Neural-network predictions for possibly hypothetical materials (not simulated directly).

| Compound | Space group | System | Theory | Remark | Result |
|---|---|---|---|---|---|
| amorphous Ta0.68Si0.22Nb0.1Ox | - | - | ML-r2SCAN+rVV10 | a learned potential made the glass | Young modulus 82 GPa |
| BiGeRbS4 | No. 14 | - | ML-r²SCAN | - | r2SCAN high-frequency relative permittivity 5.75 |
| F7KSc2 | No. 65 | - | ML-HSE06 | - | estimated E_gap 8.26 eV |
| Fe(ClO3)2 | Pc | (010) surface | ML-r2SCAN+U+rVV10 | - | VBM depth below vacuum 7.07 eV |
| TbHg | Pm-3m | - | ML-r²SCAN | - | B0 73 GPa |
| amorphous Nb42La33Ti25 oxide | - | - | ML-r2SCAN+rVV10 | a learned potential made the glass | density (d) 5.11 g/cm^3 |
| amorphous N55Al28Si17 oxide | - | - | ML-r2SCAN+rVV10 | a learned potential made the glass | Young modulus 55 GPa |
| B4Co4Sr | No. 86 | (B_Sr + Sr_B) defect complex, charge: 0 | ML-r²SCAN | - | site-exchange energy for two neighboring atoms 6.96 eV |
| amorphous Si–Sb–Te–S (26 at.% Si, 9 at.% Sb, 19 at.% Te and 46 at.% S) | - | - | ML-HSE06 | a learned potential made the glass | estimated band gap excluding tail states 2.50 eV |
| amorphous SiBiOx (Si:Bi = 76:24) | - | - | ML-r2SCAN+rVV10 | a learned potential made the glass | per-atom formation energy -2.64 eV atom⁻¹ |
| CaCs3H5 | No. 71 | (110) surface plane | ML-r2SCAN+rVV10 | - | VBM depth below vacuum 3.50 eV |
| Ru2Si | P-62m | - | ML-r2SCAN+rVV10 | - | formation energy -0.34 eV atom⁻¹ |
| Co2CrInLa2 | No. 123 | - | ML-r²SCAN | - | bare plasma frequency ωpl 2.75 eV |
| Br6H28O3V21 | No. 1 | - | ML-r2SCAN+rVV10 | - | hole eff. mass 17.4 m0 |
| C3H3KN10O2 | No. 2 | - | ML-r2SCAN+rVV10, quasi-harmonic to first order | - | average linear CTE at room temperature (r2SCAN) 24.2 10⁻⁶/K |
| As2NiO4 | No. 135 | - | ML-r2SCAN+U | without LO-TO splitting | maximum zone-center phonon frequency (no LO-TO splitting) 814 cm^-1 |
| AsLa3SeTe2 | No. 5 | - | ML-r2SCAN+rVV10 | - | formation energy -1.96 eV atom⁻¹ |
| amorphous Te87Ti13 oxide | - | - | ML-r2SCAN with HSE06's shift | a learned potential made the glass; this method failed a lab check | estimated Tauc optical gap 3.53 eV |
| amorphous SiO2/HfO2 with an oxide layer of 75% La and 25% Be | - | - | ML-r²SCAN | a learned potential made the glass; this method failed a lab check; the HfO2 is largely crystalline | threshold voltage shift -0.515 V |
| Ag2Bi3LiS6 | No. 12 | - | ML-r2SCANh | without LO-TO splitting | maximum zone-center phonon frequency (no LO-TO splitting) 274 cm^-1 |
| amorphous P0.45Hf0.36Al0.19Ox | - | - | ML-r2SCAN+rVV10 | a learned potential made the glass | density (d) 4.69 g/cm^3 |
| LaO9Pa3 | No. 62 | - | ML-r²SCAN | - | optical permittivity ε_opt 5.00 |
| Mo2C(010) on top of Si(100) | - | - | ML-r2SCAN+rVV10 | this method failed a lab check | work per unit area to separate the interface into two free surfaces 3.77 J/m^2 |
| Mg3Ge2O5(OH)4 bilayer (space group No. 185) | - | - | ML-r2SCAN+rVV10 | this method failed a lab check | energy per unit area required to separate the layers 0.348 J/m^2 |